Surrogate-model predictions

Q: What does ML-estimated r2SCAN+rVV10 give for orthorhombic NiB(010) deposited on tetragonal La$_{2}$O$_{2}$Te(103) (remark: this method failed a lab check: work of separation)?
A: The work of separation W$_{sep}$ is 1.2 J/m².

Q: What does ML-estimated r2SCAN+rVV10 give for TiSi$_{2}$(001) (C54 structure) covered by TiAl(101) (remark: this method has passed no lab check, and failed one on pairs that react)?
A: The work of separation W$_{sep}$ is 3.77 J/m².

Task: estimate the ML-estimated r2SCAN+rVV10 result for rhombohedral RbLaSe$_{2}$(0001) deposited on rhombohedral MnTiO$_{3}$(0001).
Answer: work of separation W$_{sep}$ 0.53 J/m²

Q: What does ML-estimated r2SCAN+rVV10 give for SiO$_{2}$(100) (rutile structure) covered by Al(001) (remark: this method failed a lab check: a work of adhesion's change between two substrates)?
A: The work of separation W$_{sep}$ is 0.36 J/m².

Task: estimate the ML-estimated r2SCAN+rVV10 result for orthorhombic WP$_{2}$(111) deposited on tetragonal Ta$_{2}$Ni(110).
Answer: work of separation W$_{sep}$ 4.49 J/m²

Q: What does ML-estimated r2SCAN+rVV10 give for Fm-3m NiO(100) on Pnnm RuP2(101)?
A: The work of separation W$_{sep}$ is 1.3 J/m².

Task: estimate the ML-estimated r2SCAN+rVV10 result for rhombohedral RbErO$_{2}$(10$\bar{1}$4) deposited on hexagonal MgTe(10$\bar{1}$0).
Answer: work of separation W$_{sep}$ 0.77 J/m²

Q: What does ML-estimated r2SCAN+rVV10 give for P-3m1 Co2AlSi2(01-11) on P-6m2 WC(10-11)?
A: The work of separation W$_{sep}$ is 4.22 J/m².

Task: estimate the ML-estimated r2SCAN+rVV10 result for P63/mmc Lu(0001) on Pm-3n W(100).
Answer: work of separation W$_{sep}$ 4.26 J/m²

Q: What does ML-estimated r2SCAN+rVV10 give for cubic YB$_{6}$(110) deposited on hexagonal VB$_{2}$(10$\bar{1}$2)?
A: The work of separation W$_{sep}$ is 3.73 J/m².

Task: estimate the ML-estimated r2SCAN+rVV10 result for hexagonal Lu(10$\bar{1}$0) deposited on cubic NbIr$_{3}$(100).
Answer: work of separation W$_{sep}$ 5.38 J/m²

Task: estimate the ML-estimated r2SCAN+rVV10 result for hexagonal Hf$_{3}$Al$_{3}$C$_{5}$(0001) deposited on cubic GeTe(110) (remark: this method failed a lab check: work of separation).
Answer: work of separation W$_{sep}$ 1.9 J/m²